Surrogate-model predictions

compound  functional  remark  ideal work of separation [J/m2]
face-centered cubic Pt (110)/trigonal CaO2H2 (0001) junction  estimated r²SCAN+rVV10  this method failed a lab check: work of separation  0.6
P-62m Pt2Ge(10-10) on P42/mnm MgF2(100)  estimated r²SCAN+rVV10  this method failed a lab check: work of separation  0.3
TaN (10-10) (P-62m)/trigonal Rb2PtC2 (11-20) junction  estimated r²SCAN+rVV10  this method failed a lab check: work of separation  1.5
I4/mmm In(101) on F-43m GaN(111)A  estimated r²SCAN+rVV10  this method failed a lab check: work of separation  2.3
cubic Mo3Si (110)/rhombohedral NaInSe2 (10-14) junction  estimated r²SCAN+rVV10  this method failed a lab check: work of separation  2.2
D0a Cu3Al (100)/α-Th (100) junction  estimated r²SCAN+rVV10  -  2.7
rhombohedral NiS (02-21)/hexagonal YSi2 (10-10) junction  estimated r²SCAN+rVV10  -  1.8
cubic Laves phase YPt2 (111)/cubic PbTe (100) junction  estimated r²SCAN+rVV10  this method failed a lab check: work of separation  1.8